These calculated values have been blurred a little, so none is exact

| Compound | Symmetry | Case | Functional | Remark | Result |
|---|---|---|---|---|---|
| 4H-SiC | P63mc | O_i interstitial beside Si at a C site | approximate HSE06 | the host may rearrange around Si_C–O_i(+4); Si_C–O_i(+4) may not be converged | energy lowering upon pairing, Si_C(+1) + O_i(+1) + 2 h⁺ → Si_C–O_i(+4) 3.05 eV |
| Sc2O3 | Ia-3 | +3 state of Fe_int, bixbyite, unpaired electrons: 5 | approximate r2SCAN | - | migration barrier (in all three dimensions) 1.51 eV |
| Si2N2O | Cmc21 | nearest-neighbour pair of an interstitial H atom and the H_i defect | approximate HSE06 | the host may rearrange around H_i–H_i(-2) | binding energy at E_F = the conduction band's bottom -0.67 eV |
| crystalline InGaZnO4, with Ga and Zn ordered in rows | - | Ga_Zn-W_In complex | approximate HSE06 | Ga_Zn–W_In(+4) may not be converged; W_In(+3) may not be converged | binding energy (positive if they attract) (Fermi level at the valence band's top) -0.67 eV |
| A-La2O3 | - | Hf_La-N_O pair | approximate HSE06 | - | fixed-charge binding energy (q = -2) 0.53 eV |
| HfZrO4 | Pc | nearest-neighbor pair of a vacant Hf site and F on the O site, an ordered alloy | approximate HSE06 | F_O–v_Hf(+1) can rearrange into a lower defect; the host may rearrange around F_O–v_Hf(+1); the host may rearrange around F_O–v_Hf(0); F_O–v_Hf can rearrange into a lower defect | transition level below conduction band (+1/0) 4.32 eV |
| rutile GeO2 | - | one F atom in place of a host O atom in the first coordination shell of N at a site normally held by O | approximate HSE06 | F_O–N_O(+4) may not be converged | energy lowering upon pairing, F_O(+1) + N_O(+3) → F_O–N_O(+4) -0.53 eV |
| monoclinic HfO2 | - | single Sn atom replacing Hf adjacent to the Y_Hf substitutional defect | approximate HSE06 | the host may rearrange around Y_Hf(+1) | binding energy when E_F lies at the host's own trapped hole's level 0.11 eV |
| GaP | F-43m | Co migration by the interstitial mechanism, zinc-blende, charge +1, unpaired electrons: 2 | approximate r2SCAN | - | migration energy (in all three dimensions) 0.31 eV |
| GaAs | F-43m | Be_Ga-V_Ga pair carrying total charge -4, zinc-blende | approximate r2SCAN | The guest and the vacancy have formal charges of one sign, so they may repel, and be kept together only by the definition | migration barrier (in all three dimensions) 1.72 eV |
| fcc Pt | - | Ti_Pt-V_Pt pair | approximate r2SCAN | The lowest form has the vacancy as far from the guest as the definition allows, so they may repel, and be kept together only by the definition | diffusion barrier (in all three dimensions) 1.85 eV |
| antiferrodistortive SrTiO3 | - | V_O defect in the first coordination shell of one Na atom in place of a host Sr atom | approximate HSE06 | sensitive to the host's soft mode; the perfect host can distort, which the reference lacks | binding energy with pair and constituents neutral 3.37 eV |
| GaSb | F-43m | interstitial Mn atom in the +2 charge state, zinc-blende, unpaired electrons: 5 | approximate r2SCAN | - | hopping barrier for long-range diffusion (in all three dimensions) 0.28 eV |
| wurtzite AlN | P63mc | Hf_Al-Zr_Al pair | approximate HSE06 | - | fixed-charge binding energy for Hf_Al(+1) + Zr_Al(0) → Hf_Al–Zr_Al(+1) 0.31 eV |
| zinc-blende BAs | - | interstitially diffusing C with charge -2 | approximate r2SCAN | - | migration enthalpy (at least along [0 0 1]) 1.58 eV |
| hexagonal GaN | - | Al substituting for Ga and the Ca-on-Ga substitution on neighbouring sites | approximate HSE06 | - | stabilization energy of the pair in Al_Ga(0) + Ca_Ga(-1) → Al_Ga–Ca_Ga(-1) 0.4 eV |
| zircon-type ZrSiO4 | - | nearest-neighbor pair of an O vacancy and a vacancy on the O site | approximate HSE06 | - | E(-2/-3) − E_VBM 5.95 eV |
| zinc-blende ZnSe | - | N on Se's site next to N on Se's site | approximate HSE06 | - | fixed-charge binding energy for N_Se(-1) + N_Se(-1) + 5 h⁺ → N_Se–N_Se(+3) 3.06 eV |
| Ti | P63/mmc | vacancy-mediated Nb diffusion, hcp, on Ti's site, paired with a vacancy of Ti | approximate r2SCAN | - | migration enthalpy (within the (0 0 1) plane) 0.69 eV |
| α-Al2O3 | - | substitutional C on the Al site with Ca at a site normally held by Al as its nearest neighbour | approximate HSE06 | C_Al–Ca_Al(-4) has rearranged away from the named sites; the host may rearrange around C_Al–Ca_Al(-4); C_Al–Ca_Al(-4) may not be converged; C_Al–Ca_Al(-6) can rearrange into a lower defect; C_Al–Ca_Al(-6) has rearranged away from the named sites; the host may rearrange around C_Al–Ca_Al(-6); C_Al–Ca_Al(-6) may not be converged | (-4/-6) level measured from the valence band maximum 6.99 eV |
| bulk 2H-WSe2 | - | one H atom in an interstitial position and the Se vacancy side by side | approximate HSE06 | - | charge-neutral pair binding energy 1.82 eV |
| fluorite CaF2 | - | Ni(i)(+2), unpaired electrons: 2 | approximate r2SCAN | - | migration barrier (in all three dimensions) 2.07 eV |
| ZnTe | F-43m | Ti migration by the interstitial mechanism, zinc-blende, charge +1, unpaired electrons: 3 | approximate r2SCAN | - | diffusion barrier (in all three dimensions) 1.32 eV |
| α-quartz SiO2 | - | C_O substitution next to a Li_i interstitial | approximate HSE06 | - | binding energy (positive if they attract) (between neutral defects) 3.87 eV |